{"compound": "Ni(Ir) alloy at 500 K", "method": "ML-r2SCAN", "segregation free energy at grain boundaries (ΔF_seg) [eV]": -0.2}
{"compound": "glassy Hf0.74Al0.26O1.014N0.571", "method": "ML-r2SCAN+rVV10", "remark": "a learned potential made the glass", "density [g/cm^3]": 8.6}